| compound | method | remark | predicted Tauc bandgap E_g [eV] |
|---|---|---|---|
| melt-quenched amorphous Y2O3-GeO2-SiO2-SnO2 (29.3 mol% GeO2, 22.7 mol% SiO2 and 14.7 mol% SnO2, balance Y2O3) | ML-r²SCAN with HSE06's shift | a learned potential made the glass; this method failed a lab check | 4.76 |
| melt-quenched amorphous K41Te30As29 | ML-r²SCAN with HSE06's shift | a learned potential made the glass; this method failed a lab check | 1.48 |
| melt-quenched amorphous PbO-ZnO-SiO2 (24 mol% ZnO and 9 mol% SiO2, balance PbO) | ML-r²SCAN with HSE06's shift | a learned potential made the glass; this method failed a lab check | 2.79 |
| melt-quenched amorphous Nb2O5-Y2O3-CaO (31.5 mol% Nb2O5 and 29.8 mol% Y2O3, balance CaO) | ML-r²SCAN with HSE06's shift | a learned potential made the glass; this method failed a lab check | 4.64 |
| amorphous Ni74Pb26 oxynitride with 39% N | ML-r²SCAN with HSE06's shift | a learned potential made the glass; this method failed a lab check | 2.46 |
| melt-quenched amorphous Al0.63B0.37O0.86N0.42 | ML-r²SCAN with HSE06's shift | a learned potential made the glass; this method failed a lab check | 5.17 |
| amorphous As7Si7S72Se14 | ML-r²SCAN with HSE06's shift | a learned potential made the glass; this method failed a lab check | 2.15 |
| amorphous Fe55Ge22Nb14Ga9 oxide | ML-r²SCAN with HSE06's shift | a learned potential made the glass; this method failed a lab check | 4.10 |
| melt-quenched amorphous Nb75Se18Na7 | ML-r²SCAN with HSE06's shift | a learned potential made the glass; this method failed a lab check | 2.60 |
| melt-quenched amorphous Y2O3-doped TiO2 (22.7 mol% Y2O3) | ML-r²SCAN with HSE06's shift | a learned potential made the glass; this method failed a lab check | 4.27 |
| amorphous Te62Al29Ti9 oxynitride with 64% N | ML-r²SCAN with HSE06's shift | a learned potential made the glass; this method failed a lab check | 2.47 |
| amorphous Hf72Al22Si6 oxynitride with 11% N | ML-r²SCAN with HSE06's shift | a learned potential made the glass; this method failed a lab check | 4.53 |
| amorphous Ni93Se7 oxide | ML-r²SCAN with HSE06's shift | a learned potential made the glass; this method failed a lab check | 3.90 |
| amorphous Ba61Hf39 oxide | ML-r²SCAN with HSE06's shift | a learned potential made the glass; this method failed a lab check | 4.79 |
| melt-quenched amorphous Ga2O3-SiO2-Sc2O3 (27.6 mol% SiO2 and 8.6 mol% Sc2O3, balance Ga2O3) | ML-r²SCAN with HSE06's shift | a learned potential made the glass; this method failed a lab check | 4.03 |
| amorphous Hf77Ta19La4 oxide | ML-r²SCAN with HSE06's shift | a learned potential made the glass; this method failed a lab check | 5.04 |
| melt-quenched amorphous CaO-SiO2 (44 mol% SiO2, balance CaO) | ML-r²SCAN with HSE06's shift | a learned potential made the glass; this method failed a lab check | 6.07 |
| melt-quenched amorphous As43Sb34S16Te7 | ML-r²SCAN with HSE06's shift | a learned potential made the glass; this method failed a lab check | 0.51 |
| melt-quenched amorphous Lu2O3/B2O3-doped SiO2 (18 mol% Lu2O3 and 6.2 mol% B2O3) | ML-r²SCAN with HSE06's shift | a learned potential made the glass; this method failed a lab check | 6.45 |
| melt-quenched amorphous Ti0.63Si0.37O1.33N0.44 | ML-r²SCAN with HSE06's shift | a learned potential made the glass; this method failed a lab check | 3.49 |
| melt-quenched amorphous Nb2O5-La2O3 (36 mol% La2O3, balance Nb2O5) | ML-r²SCAN with HSE06's shift | a learned potential made the glass; this method failed a lab check | 4.48 |
| melt-quenched amorphous Se54Sb22As20Ca4 | ML-r²SCAN with HSE06's shift | a learned potential made the glass; this method failed a lab check | 1.41 |
| amorphous Zn62La22Mo16 oxynitride with 48% N | ML-r²SCAN with HSE06's shift | a learned potential made the glass; this method failed a lab check | 2.77 |
| amorphous Bi53Si47 oxynitride with 39% N | ML-r²SCAN with HSE06's shift | a learned potential made the glass; this method failed a lab check | 3.06 |
| amorphous Ta36Ge30In17Ti17 oxide | ML-r²SCAN with HSE06's shift | a learned potential made the glass; this method failed a lab check | 4.45 |
| melt-quenched amorphous SiO2-B2O3-ZrO2 (17.5 mol% ZrO2 and 17 mol% B2O3, balance SiO2) | ML-r²SCAN with HSE06's shift | a learned potential made the glass; this method failed a lab check | 6.11 |
| melt-quenched amorphous Ge91P9 | ML-r²SCAN with HSE06's shift | a learned potential made the glass; this method failed a lab check | 0.48 |
| melt-quenched amorphous S41Se39Ge20 | ML-r²SCAN with HSE06's shift | a learned potential made the glass; this method failed a lab check | 2.02 |
| amorphous Nb45Zr44La11 oxide | ML-r²SCAN with HSE06's shift | a learned potential made the glass; this method failed a lab check | 4.39 |
| melt-quenched amorphous Te81Nb12Sb7 | ML-r²SCAN with HSE06's shift | a learned potential made the glass; this method failed a lab check | 0.67 |
| amorphous Si69Cu31 oxynitride with 48% N | ML-r²SCAN with HSE06's shift | a learned potential made the glass; this method failed a lab check | 3.93 |
| melt-quenched amorphous TeO2-In2O3-Ga2O3 (21.4 mol% In2O3 and 8.4 mol% Ga2O3, balance TeO2) | ML-r²SCAN with HSE06's shift | a learned potential made the glass; this method failed a lab check | 3.57 |